Surrogate-model predictions for real and hypothetical materials (not simulated directly).

At the ML-r2SCAN+rVV10 level, Rb2NaPaS4 [P2/m] shows a zero point energy of 29.1 meV/atom.
At the ML-r2SCAN level, orthorhombic barium calcium fluoride Ba2CaF6 [Immm] shows a strongest infrared line of 194 cm-1.